Estimates, from a fitted model

For each compound: ML-estimated volume per atom [Å³]; ML-estimated formation enthalpy [eV/atom]
Na2U3I4O20 = 15.7 -1.84
NpP2 = 19.0 -1.03
K4UGe4Bi2O16 = 16.8 -2.10
LiUH3SO8 = 11.7 -1.99
U2Te4Cl2O11 = 17.7 -1.93
Tl2UO8 = 16.4 -1.48
Th6Al43W4 = 18.3 -0.26
YbPa0.3Nb0.7O4 = 12.3 -3.54